Rough figures, taken from calculations and perturbed at random.

The short answer is that the approximate r²SCAN migration barrier in all three dimensions for Va(Si)-mediated B(Si) diffusion in fluorite-type CoSi2 is 1.40 eV.
The table lists the approximate r²SCAN lowest obtained energy ΔE_min at 4.6 Å defect spacing and charge +1, measured from the closest-pair configuration for C incorporated on the Si sublattice paired with P incorporated on the Ge sublattice (C(Si)–P(Ge)) in zinc blende Si0.5Ge0.5 (an ordered alloy) (remark: C_Si–P_Ge(+1) can rearrange into a lower defect) as about -0.6 eV.
At the approximate HSE level, the energy of the highest saddle point for an impurity jump for Va(Si)-mediated Se(Si) diffusion in diamond-cubic Si (neutral, unpaired electrons: 2) (remark: If the spin changes on the way, to 0 unpaired electrons, the barrier in r2SCAN could be as low as 2.00 eV; If the spin changes on the way, to 0 unpaired electrons, the barrier in HSE06 could be as low as 2.01 eV) is 0.98 eV.
With exchange and correlation described by approximate r²SCAN, the (+1/0) defect level above the top of the valence band for a P-on-In antisite paired with a vacant In site (P(In)–Va(In)) in zinc blende InP (remark: P_In–v_In(+1) can rearrange into a lower defect; P_In–v_In can rearrange into a lower defect) is -0.2 eV.
Here the pairing energy (positive means attraction) for (Be(B)-Si(B))⁰ from Be(B)⁻¹ + Si(B)⁺¹ for Be incorporated on the B sublattice paired with Si incorporated on the B sublattice (Be(B)–Si(B)) in BN (F-43m, #216) is given by approximate HSE as 0.66 eV.
Within approximate r²SCAN, the energy at the P site in the second atomic layer of InP relative to the main interface site for Se replacing As or P at the interface of In0.5Al0.5As grown on InP(001) (1.43×10¹⁴ per cm²) comes to 0.00 eV.
Result for N substituting for Ge or Si at the Si0.5Ge0.5/Si(110) heterointerface (1.19×10¹⁴ per cm²) (remark: another sort of site lies lower; the alloy is an ordered stand-in), approximate HSE level, band offset shift (Si0.5Ge0.5 − Si): about 0.00 eV.
The value we adopt for the approximate HSE pairing energy (positive means attraction) for Fermi level at the host's own trapped hole's level of Ti on Ga's site next to interstitial H in beta-Ga2O3 (C2/m) is -0.42 eV.
For reference, the approximate HSE energy of the highest saddle point for an impurity jump for Va(Si)-mediated S(Si) diffusion in 4H-SiC (-2 charge state) is 4.4 eV.
In approximate HSE06 + SOC, the CBM of the second layer relative to the first layer associated with the GaAs–Al0.0625Ga0.9375As0.75P0.25 heterointerface, (110) orientation, at the in-plane lattice constant of GaAs is 0.38 eV.
